Estimated by a model fitted to DFT

At the surrogate r²SCAN+rVV10 level, P21/c GeS2(001) on R-3m NaScO2(10-14) shows an ideal work of separation of 0.36 J m⁻².